Estimated by a model fitted to DFT

formula & space group & case & theory & remark & result \\
\hline
hafnium oxide & Pca2$_{1}$ & F–Fe complex (F$_{\mathrm{O}}$–Fe$_{\mathrm{Hf}}$) & ML-HSE06 & shallow levels aren't counted & charge-state transition level (+1/+2) referenced to the VBM 0.65 eV \\
beta-Ga2O3 & C2/m & Si on O's site next to Zn on Ga's site & ML-estimated HSE06 & shallow levels aren't counted & charge-state transition level (+3/+5) referenced to the VBM 1.78 eV \\
theta-alumina & - & F–Li complex (F$_{\mathrm{O}}$–Li$_{\mathrm{Al}}$) & ML-HSE06 & shallow levels aren't counted & charge-state transition level (0/+1) referenced to the VBM 0.59 eV \\
wurtzite gallium nitride & - & La–W complex (La$_{\mathrm{Ga}}$–W$_{\mathrm{Ga}}$) & ML-predicted HSE06 & shallow levels aren't counted & charge-state transition level (0/+1) referenced to the VBM 2.89 eV \\
alpha-quartz SiO2 & P3221 & Ge on Si's site next to interstitial Fe & surrogate HSE06 & shallow levels aren't counted & charge-state transition level (+1/+2) referenced to the VBM 1.38 eV \\
zircon-type hafnium silicate & - & Zr–vacancy complex (Zr$_{\mathrm{Hf}}$–Va$_{\mathrm{O}}$) & estimated HSE06 & shallow levels aren't counted & acceptor ionization energy (-1/0) 5.73 eV \\
diamond cubic silicon & Fd-3m & P–Fe complex (P$_{\mathrm{Si}}$–Fe$_{\mathrm{i}}$) & ML-predicted HSE06 & shallow levels aren't counted & charge-state transition level (0/+1) referenced to the VBM 1.12 eV \\
diamond (carbon) & - & Co–P complex (Co$_{\mathrm{C}}$–P$_{\mathrm{C}}$) & ML-HSE06 & shallow levels aren't counted & charge-state transition level (+1/+2) referenced to the VBM 0.32 eV \\